Predictions of a model fitted to DFT for real and hypothetical materials (not simulated directly):

ML-r2SCAN run on Pd6La6O17 [P312, #149], 300 K finished: percentage of κ_lat carried by phonon coherences = 20.7
ML-r2SCAN run on CaGeAl2O6 [R-3, #148] finished: C11 = 344 GPa
ML-r2SCAN run on Ni3Ag [P-6m2, #187] finished: ratio of absorption cross-section to particle volume for a small sphere suspended in water at wavelengths of 700 to 1350 nm = 3.46 μm²/μm³
ML-r2SCAN+rVV10 run on 1T'-MoTe2(001) grown on trigonal BaSb2O6(10-11) finished: interface dipole = -0.45 eV
ML-r2SCAN+rVV10 run on BPF6 [Pmmn, #59] finished: rate of change of the band gap with pressure = -14 meV/GPa
ML-r2SCAN+rVV10 shifted to the HSE06 gap run on ScSbO4 [Pnc2, #30] finished: static refractive index n(0) = 1.97
ML-r2SCAN+rVV10 run on C11F8Cl2 [P-1, #2] finished: energy separation ΔE to the next valence band = 0.251 eV
ML-r2SCAN run on YPt2Si [P-6m2, #187] finished: visible light transmittance of a 10 nm film = 37.9 %
ML-r2SCAN, against HSE06's band edges run on In2O3 [Ia-3], Zn on In's site finished: ionization energy of the deepest defect level, measured from the nearer band edge = 1.21 eV
ML-r2SCAN run on PdSn9MgY4Ba4 [Immm, #71] finished: Fermi-level DOS including spin-orbit effects = 0.438 per eV per atom
ML-r2SCAN run on YAs7 [P21/c, #14] finished: C33 = 102 GPa
ML-r2SCAN+rVV10 with HSE06 band edges run on Pm-3m ScRh3(100) on Fm-3m NiO(100) (remark: this method failed a lab check) finished: hole barrier height = 2.19 eV
ML-r2SCAN with spin–orbit coupling run on ScRb2SbSe4 [P2/m, #10] finished: k-linear spin-splitting coefficient of the valence band = 0.0000 eV Å
ML-r2SCAN run on Au2SiSb [R3m, #160] finished: negative of the ratio of the real to the imaginary part of the permittivity at 633 nm = 0.79
ML-r2SCAN with HSE06 band edges run on trizinc diphosphate (Zn3(PO4)2) [R-3m, #166], point defect F(O), defect formation energy minimized over growth conditions (remark: further charges may be stable) finished: formation energy at the VBM for charge state -1 = 6.52 eV
ML-PBEsol run on CuTi6Sb [Pm-3, #200] finished: E(lowest non-FM order) − E(FM) = 0 meV per magnetic atom
ML-r2SCAN run on lanthanum sesquioxide (La2O3) [Pbcn, #60] finished: vibrational free energy F_vib at T = 50 K = 45.7 meV per atom
ML-r2SCAN run on RuCu2Br8 [C2/m, #12] finished: vibrational free energy F_vib at T = 600 K = -217 meV per atom
ML-r2SCAN run on Ga2WNb2 [P4/mbm, #127] finished: formation energy E_f calculated with spin–orbit coupling (SOC) = -0.29 eV atom⁻¹
ML-r2SCAN+rVV10 run on HgBHS [P3m1, #156] finished: electron m* (∥ c) = 0.59 m₀
ML-r2SCAN run on Sn5Ru8Co3 [P4/mmm, #123], point defect Va(Ru)^{×} finished: M_tot(with vacancy) − M_tot(pristine) = -0.262 μB
ML-r2SCAN+rVV10 run on ordered CuIn0.5Al0.5Te2 [I-4, #82] finished: vibrational free energy F_vib at T = 298 K = -43 meV per atom
ML-r2SCAN with HSE06 band edges run on LuSi deposited on ZnS(001) (remark: this method failed a lab check) finished: hole barrier height = 2.60 eV
ML-r2SCAN shifted to the HSE06 gap with spin–orbit coupling run on Pb3(AtO3)2Cl4 [C2/c] finished: static refractive index n(0) = 2.22